ML-r2SCAN meta-GGA predicts that the Tb/AlGaN2 (10-10) contact has an interfacial energy γ of -2.12 J/m². ML-r2SCAN meta-GGA gives amorphous Sr46Fe29Zr25 (remark: a learned potential made the glass; the modulus is about 15% above a fully relaxed glass's) a modulus of elasticity of 24.9 GPa. ML-r2SCAN+rVV10 gives CaThTa2O8 in C2 a ΔHf of -3.55 eV per atom. ML-r2SCAN meta-GGA predicts that Ta4Ir5As5 in I-4 has a modulus of rigidity (G) of 66 GPa. ML-r2SCAN+rVV10 with HSE06 band edges gives the orthorhombic LaAsTe (100)/orthorhombic ZrGeTe4 (010) heterojunction an Ev(LaAsTe) - Ev(ZrGeTe4) of 0.26 eV. ML-r2SCAN meta-GGA gives neutral V_Sr in SrO3 in Cmcm, #63 (under strontium-rich conditions) an E_f of 7.71 eV. ML-r2SCAN+rVV10 predicts that a-SiTaOx (Si:Ta = 56:44) (remark: a learned potential made the glass) has a modulus of elasticity of 72 GPa. ML-r2SCAN meta-GGA predicts that GaNaSi7 in C2/m, #12 (at T = 300 K) has a lattice thermal conductivity κl in the absence of isotopic disorder of 6.2 W/(m K). ML-r2SCAN+rVV10 predicts that C7H10FO7PSe in P-1, #2 has an effective mass of a hole (m*h) of 7.8 m_e. ML-r2SCAN+rVV10 predicts that In and Ag on each other's sites in AgInSe2 in I-42d (charge: 0) has an antisite pair formation energy (nearby sites) of 0.64 eV. ML-HSE06 hybrid DFT predicts that Nb9ZrBa4O18 in I4/mmm, #139 has an estimated electronic band gap of 0.00 eV. ML-r2SCAN meta-GGA predicts that Nb2HgBa3O9 in P-3m1, #164 has a compression modulus of 132 GPa. ML-r2SCAN+rVV10 predicts that the (01-11) face of HgYCsTe3 in P321, #150 has a surface energy per unit area of 0.37 J/m². ML-r2SCAN+rVV10 predicts that anti-Ruddlesden-Popper Ca4P2O (110) covered by tetragonal K2HgO2 (001) (remark: this method failed a lab check) has a work of separation W_sep of 0.72 J/m². ML-r2SCAN meta-GGA gives Fe and Ge on each other's sites in YFe2Ge2 in I4/mmm (charge: 0) an antisite pair formation energy (nearby sites) of 2.27 eV. ML-HSE06 hybrid DFT gives Cl_O in lutetium phosphate in P21/c, #14 (remark: further charges may be stable) a (+/0) CTL above the VBM of 5.06 eV. ML-r2SCAN+rVV10 gives PuTl2RbCl6 in R3, #146 a ΔHf of -1.92 eV per atom. ML-r2SCAN+U predicts that the (031) face of GaSnBiO5 in Pbam, #55 has a surface energy per unit area of 0.95 J/m². ML-r2SCAN+rVV10 with HSE06 band edges gives the chalcopyrite CuAlTe2 (103)/cubic LiI (100) heterojunction an Ev(CuAlTe2) - Ev(LiI) of 1.48 eV. ML-r2SCAN+U gives the (110) face of TeMo2O6 in P42/mnm, #136 (from the bulk band edges) an ionization energy of 5.79 eV. ML-r2SCAN+rVV10 predicts that β-YSF (0001) covered by cubic PbSe (111) (remark: this method failed a lab check) has a work of separation W_sep of 0.48 J/m². ML-r2SCAN+rVV10 with HSE06 band edges predicts that the Rh (110)/WS2 monolayer junction (remark: this method failed a lab check) has a ΦBn of 0.93 eV. ML-r2SCAN meta-GGA gives a pair of Ni_Ir and Ir_Ni antisite defects in IrNi3Y2P4 in P-4m2, #115 (charge: 0) an antisite pair formation energy (nearby sites) of -0.04 eV. ML-r2SCAN+rVV10 predicts that C6H6BiCl4N3 in P-1, #2 has a modulus of rigidity (G) of 6.6 GPa.